Estimated by a model fitted to DFT

crystal; symmetry; system; theory; remark; result
polar orthorhombic hafnium(IV) oxide; Pca21, #29; O–Li complex (O_i–Li_Hf); ML-DFT-HSE06; shallow levels aren't counted; (-/3-) thermodynamic transition level above the valence band edge 2.03 eV
HfZrO4 (hafnium zirconate); Pc, #7; F–B complex (F_i–B_Zr), ordered alloy; estimated DFT-HSE06; shallow levels aren't counted; (0/2-) thermodynamic transition level above the valence band edge 1.72 eV
4H-carborundum; -; Mn–Si complex (Mn_i–Si_C); ML-DFT-HSE06; shallow levels aren't counted; (2+/+) thermodynamic transition level above the valence band edge 1.31 eV
monoclinic ZrO2; P21/c; C on Zr's site next to interstitial Be; estimated DFT-HSE06; shallow levels aren't counted; (2-/3-) thermodynamic transition level above the valence band edge 4.88 eV
wurtzite gallium mononitride; P63mc, #186; Cl–O complex (Cl_i–O_N); ML-predicted DFT-HSE06; shallow levels aren't counted; (+/0) thermodynamic transition level above the valence band edge 1.68 eV
C (carbon); Fd-3m, #227; Be–As complex (Be_i–As_C); estimated DFT-HSE06; shallow levels aren't counted; (+/0) thermodynamic transition level above the valence band edge 4.38 eV
alpha-quartz silicon(IV) oxide; P3221, #154; P–Nb complex (P_Si–Nb_Si); ML-estimated DFT-HSE06; shallow levels aren't counted; (+/0) thermodynamic transition level above the valence band edge 4.67 eV
theta-Al2O3; C2/m; Be on Al's site next to Cu on Al's site; ML-estimated DFT-HSE06; shallow levels aren't counted; (0/-) thermodynamic transition level above the valence band edge 1.19 eV